Estimates from a network trained on simulations for materials that may not exist (not first-principles results).

crystal & symmetry & case & theory & remark & result \\
\hline
Ba$_{2}$CaWO$_{6}$ & C2/m & point defect Y$_{Ba}$ & ML-r2SCAN with HSE06 band edges & further charges may be stable & E(0/+1) - E$_{VBM}$ 3.75 eV \\
NbSr–a-ZrO$_{2}$ interface & - & - & ML-DFT-r2SCAN & a learned potential made the glass & work of separation with slabs frozen at the interface geometry 2.91 J m-2 \\
Ag$_{3}$PdGaO$_{4}$ & C2/m & - & ML-DFT-r2SCAN & - & ΔE$_{f}$ -0.76 eV/atom \\
a-In-Ge-O (cation ratio In:Ge = 96:4) & - & - & ML-r2SCAN+rVV10 & a learned potential made the glass & ΔE$_{f}$ -1.77 eV/atom \\